# Learned estimates of DFT results for materials that may not exist

the Tc-Fe-Rh compound Tc5FeRh2 (space group P3_121) was studied in ML-LDA, where its enthalpy of formation equals 0.0 eV atom⁻¹.

amorphous Si67B19P14 oxide was studied in ML-r2SCAN with HSE06's shift (remark: a learned potential made the glass; this method failed a lab check), where its predicted band gap energy by the Tauc method equals 8.0 eV.